Estimates for ideal, clean interfaces

At the ML-r2SCAN+rVV10 level, the litharge-type PbO(001)–Zr(0001) interface (remark: this method failed a lab check: a work of adhesion's change between two substrates) shows an ideal work of separation of 0.94 J/m².

At the ML-r2SCAN+rVV10 level, Cmcm CaAg(010) on I41/amd ZrSiO4(110) (remark: this method failed a lab check: work of separation) shows an ideal work of separation of 1.06 J/m².